Pm-3m NiAl(111) on Pbca PdSe2(001); ML-r2SCAN+rVV10 with HSE06 band edges (remark: this method failed a lab check); electron barrier 0.35 eV
CrTe2 (C2/m, #12), neutral Cr vacancy defect (VCr), Cr-rich; ML-r2SCAN+rVV10; defect formation energy 2.37 eV
NiPbF6 (R-3, #148), (0001) facet, from the bulk band edges; ML-r2SCAN+U; ionization potential 10.20 eV
VSb2 on Ge(111); ML-DFT (r2SCAN); interface energy 0.77 J/m²
Hf3Ta2C5 (Immm, #71); ML-DFT (r2SCAN); predicted band gap 0.00 eV
Mg5Zr2Mn3 (Pbcm, #57); ML-DFT (r2SCAN); bulk modulus 55 GPa
CuLaPb6 (P4/mmm, #123); ML-r2SCAN, from the Fermi surface; mean plasma frequency 5.42 eV
V4Ti5GeO18 (P21, #4); ML-r2SCAN+U, with HSE06's ε∞; static permittivity 33.4